Within ML-G0W0 with spin-orbit coupling, Cs5AgO2Te [P4/mmm] is found to have a predicted band gap of 2.89 eV.

scandium diboride (10-11) [P6/mmm] grown on sodium bromide (100) [Fm-3m] was studied in ML-r2SCAN+rVV10 (remark: this method failed a lab check), where its interface separation energy equals 0.44 J/m^2.